Crystal	Symmetry	Functional	Spin polarisation of current [%]
La₄ZrCu₃	#25	ML-r2SCAN meta-GGA	-3
Sc₂MnIn₄Cu₂	#123	ML-r2SCAN meta-GGA	13
Zr₂Fe₃Pt₄	#12	ML-r2SCAN meta-GGA	23
VNiCo₂	#123	ML-r2SCAN meta-GGA	-53
IrZr₄Co₅	#123	ML-r2SCAN meta-GGA	42
Gd₅Co₂Zn₂	#55	ML-r2SCAN meta-GGA	-2
Sr₄Ni₂FeC₅	#12	ML-r2SCAN meta-GGA	7
La₂Mn₃RhP₄	#115	ML-r2SCAN meta-GGA	11
FeTi₅Sr₆	#12	ML-r2SCAN meta-GGA	-3
Ta₃Co₂	#123	ML-r2SCAN meta-GGA	16
NbFeGe2	P4/nmm	ML-r2SCAN meta-GGA	14
CaMn2FeAs3	R3	ML-r2SCAN meta-GGA	73
ZnCo₂Ir	#123	ML-r2SCAN meta-GGA	30
Sr6NiPt	P-31c	ML-r2SCAN meta-GGA	-3
Be16Cu3Si2Au3	P3m1	ML-r2SCAN meta-GGA	5
AgV₂Mo₂	#63	ML-r2SCAN meta-GGA	1
K₃CrCd₂Br₁₂	#12	ML-r²SCAN+U+rVV10	77
Zr5Sc4Nb2Ga4Mo2	I4/m	ML-r2SCAN meta-GGA	2
La₆Fe₃CoRh₂	#160	ML-r²SCAN+rVV10	18
Hf2CoGa3	Cm	ML-r2SCAN meta-GGA	18
Cu3MgGa4Sn12	Im-3	ML-r²SCAN+U	9
Cs3Cr2Cl7	I4/mmm	ML-r²SCAN+U+rVV10	100
SbRuAs	#129	ML-r2SCAN meta-GGA	19
Ta6Ti2Ga12Ni3Rh	P63/mmc	ML-r2SCAN meta-GGA	-4